{"formula": "Ga0.74Sn0.26O1.63 glass", "xc": "ML-r2SCAN with HSE06's shift", "remark": "a learned potential made the glass; this method failed a lab check", "n at 633 nm": 1.95}
{"formula": "amorphous Ti30Ba28Mg26Zr16 oxide", "xc": "ML-r2SCAN with HSE06's shift", "remark": "a learned potential made the glass; this method failed a lab check", "n at 633 nm": 1.96}
{"formula": "Si0.88Ta0.12O2.06 glass", "xc": "ML-r2SCAN with HSE06's shift", "remark": "a learned potential made the glass; this method failed a lab check", "n at 633 nm": 1.53}
{"formula": "Si0.62B0.38OxNy glass (N/(N+O) = 0.38)", "xc": "ML-r2SCAN with HSE06's shift", "remark": "a learned potential made the glass; this method failed a lab check", "n at 633 nm": 1.65}
{"formula": "Si0.62Y0.38OxNy glass (N/(N+O) = 0.24)", "xc": "ML-r2SCAN with HSE06's shift", "remark": "a learned potential made the glass; this method failed a lab check", "n at 633 nm": 1.83}
{"formula": "Al0.61Ta0.28Ti0.11O1.835 glass", "xc": "ML-r2SCAN with HSE06's shift", "remark": "a learned potential made the glass; this method failed a lab check", "n at 633 nm": 1.90}
{"formula": "Ta0.65Ti0.35O2.325 glass", "xc": "ML-r2SCAN with HSE06's shift", "remark": "a learned potential made the glass; this method failed a lab check", "n at 633 nm": 2.20}
{"formula": "Si0.63Zr0.18P0.1La0.09O2.005 glass", "xc": "ML-r2SCAN with HSE06's shift", "remark": "a learned potential made the glass; this method failed a lab check", "n at 633 nm": 1.63}
{"formula": "Si0.41Al0.38Ti0.21O1.81 glass", "xc": "ML-r2SCAN with HSE06's shift", "remark": "a learned potential made the glass; this method failed a lab check", "n at 633 nm": 1.70}
{"formula": "amorphous B67Y18La15 oxide", "xc": "ML-r2SCAN with HSE06's shift", "remark": "a learned potential made the glass; this method failed a lab check", "n at 633 nm": 1.73}
{"formula": "amorphous Al41In41Ge18 oxide", "xc": "ML-r2SCAN with HSE06's shift", "remark": "a learned potential made the glass; this method failed a lab check", "n at 633 nm": 1.87}
{"formula": "Si0.84Ti0.11B0.05O1.975 glass", "xc": "ML-r2SCAN with HSE06's shift", "remark": "a learned potential made the glass; this method failed a lab check", "n at 633 nm": 1.52}
{"formula": "Ta0.37Si0.29Ti0.18La0.16O2.105 glass", "xc": "ML-r2SCAN with HSE06's shift", "remark": "a learned potential made the glass; this method failed a lab check", "n at 633 nm": 1.96}
{"formula": "amorphous La62Ti30Hf8 oxide", "xc": "ML-r2SCAN with HSE06's shift", "remark": "a learned potential made the glass; this method failed a lab check", "n at 633 nm": 2.12}
{"formula": "amorphous Sn60Zn18Sb12Ga10 oxide", "xc": "ML-r2SCAN with HSE06's shift", "remark": "a learned potential made the glass; this method failed a lab check", "n at 633 nm": 2.05}
{"formula": "La0.6Hf0.4OxNy glass (N/(N+O) = 0.26)", "xc": "ML-r2SCAN with HSE06's shift", "remark": "a learned potential made the glass; this method failed a lab check", "n at 633 nm": 2.25}
{"formula": "Si0.79In0.21O1.895 glass", "xc": "ML-r2SCAN with HSE06's shift", "remark": "a learned potential made the glass; this method failed a lab check", "n at 633 nm": 1.57}
{"formula": "Y0.6Si0.25Al0.15O1.625 glass", "xc": "ML-r2SCAN with HSE06's shift", "remark": "a learned potential made the glass; this method failed a lab check", "n at 633 nm": 1.83}
{"formula": "W0.76Al0.24O2.64 glass", "xc": "ML-r2SCAN with HSE06's shift", "remark": "a learned potential made the glass; this method failed a lab check", "n at 633 nm": 1.81}
{"formula": "Na0.65Si0.2Ge0.1Hf0.05O1.025 glass", "xc": "ML-r2SCAN with HSE06's shift", "remark": "a learned potential made the glass; this method failed a lab check", "n at 633 nm": 1.61}
{"formula": "Si0.84Ga0.16O1.92 glass", "xc": "ML-r2SCAN with HSE06's shift", "remark": "a learned potential made the glass; this method failed a lab check", "n at 633 nm": 1.50}
{"formula": "Si0.86Ti0.14O2 glass", "xc": "ML-r2SCAN with HSE06's shift", "remark": "a learned potential made the glass; this method failed a lab check", "n at 633 nm": 1.54}
{"formula": "Al0.51La0.33Hf0.16OxNy glass (N/(N+O) = 0.26)", "xc": "ML-r2SCAN with HSE06's shift", "remark": "a learned potential made the glass; this method failed a lab check", "n at 633 nm": 2.04}
{"formula": "amorphous Ta43Al41Si16 oxide", "xc": "ML-r2SCAN with HSE06's shift", "remark": "a learned potential made the glass; this method failed a lab check", "n at 633 nm": 1.83}